# Surrogate-model predictions for known or invented materials (not calculations)

Task: estimate the ML-HSE result for monoclinic Ca₆YAgSn₄S₁₆ (No. 5).
Answer: ion-clamped dielectric constant 5.22

Task: estimate the ML-HSE result for monoclinic BaFe₂Se₃ (No. 6).
Answer: ion-clamped dielectric constant 7.46

Task: estimate the ML-r²SCAN result for orthorhombic SrBi₂O(BO₃)₂ (No. 31).
Answer: ion-clamped dielectric constant 4.12

Task: estimate the ML-HSE result for tetragonal HfSnO₄ (No. 119).
Answer: ion-clamped dielectric constant 3.58

Task: estimate the ML-r²SCAN result for monoclinic Tl₄Zn₂Cu₄Si₂S₁₁ (No. 9).
Answer: ion-clamped dielectric constant 7.23

Task: estimate the ML-HSE result for cubic Cu₃Zn₃Te₂O₁₂ (No. 199).
Answer: ion-clamped dielectric constant 4.04

Q: What does ML-HSE give for FeAlTeO6 (P-31c)?
A: The ion-clamped dielectric constant is 4.28.

Q: What does ML-r2SCAN and r2SCAN+rVV10 give for HfP2Se6 (R3)?
A: The ion-clamped dielectric constant is 7.17.